A fitted model's guesses for real and hypothetical materials

compound, symmetry, theory, remark, predicted band gap Eg [eV]
tetragonal BiSc8S4 (bismuth scandium sulfide), I4/m, ML-r2SCAN+rVV10, -, 0.00
cubic intermetallic Sc4ZnAl3, Im-3m, ML-DFT (r2SCAN), -, 0.00
orthorhombic intermetallic MoNi2Ag, Pnma, ML-DFT (r2SCAN), -, 0.00
tetragonal praseodymium(III) nitride (PrN), I-4, ML-DFT (r2SCAN), 4f levels left out, 1.00
monoclinic SrAuO2 (strontium gold oxide), C2/m, ML-DFT (r2SCAN), -, 1.76
rhombohedral CeZnAsN, R-3m, ML-DFT (r2SCAN), -, 0.45
tetragonal RaCdTe2 (radium cadmium telluride), I4/mcm, ML-r2SCAN+rVV10, -, 1.56
HgAu7OsLa7F48, P1, ML-r2SCAN+rVV10, -, 0.98